Approximate values from a learned model for possibly hypothetical materials (not calculations).

We ran ML-DFT-r2SCAN on orthorhombic CaSeO₄ [Ima2] and found that its direction-averaged phonon thermal conductivity of the isotopically pure crystal at 300 K from the Boltzmann transport equation with r2SCAN is 2.00 W/m-K.